These calculated values have been blurred a little, so none is exact

{"compound": "m-ZrO2", "system": "Ca–Hf complex (Ca_{Zr}–Hf_{Zr})", "method": "approximate HSE", "remark": "the host may rearrange around Ca_Zr–Hf_Zr(0); the host may rearrange around Ca_Zr(0)", "pair binding energy ((Ca_{Zr}–Hf_{Zr})⁰ from Ca_{Zr}⁰ + Hf_{Zr}⁰, energy released on pairing) [eV]": -0.18}
{"compound": "o-HfO2", "space_group": "No. 29", "system": "C–Sr complex (C_{O}–Sr_{Hf})", "method": "approximate HSE", "pair binding energy ((C_{O}–Sr_{Hf})⁺¹ from C_{O}⁺³ + Sr_{Hf}⁻², energy released on pairing) [eV]": 1.78}
{"compound": "α-Al2O3", "space_group": "R-3c", "system": "Zr on Al's site next to Zr on Al's site", "method": "approximate HSE", "pair binding energy (neutral pair from neutral constituents, energy released on pairing) [eV]": 1.77}
{"compound": "4H-SiC", "space_group": "P63mc", "system": "O on C's site next to P on Si's site", "method": "approximate HSE", "trap level Et − Ev (+2/+1) [eV]": 0.97}
{"compound": "monoclinic Ga2O3", "system": "F–Li complex (F_{O}–Li_{Ga})", "method": "approximate HSE", "pair binding energy ((F_{O}–Li_{Ga})⁻¹ from F_{O}⁺¹ + Li_{Ga}⁻², energy released on pairing) [eV]": 1.7}
{"compound": "alpha-quartz SiO2", "space_group": "No. 154", "system": "Al–Ga complex (Al_{Si}–Ga_{Si})", "method": "approximate HSE", "pair binding energy ((Al_{Si}–Ga_{Si})⁻² from Al_{Si}⁻¹ + Ga_{Si}⁻¹, energy released on pairing) [eV]": -1.11}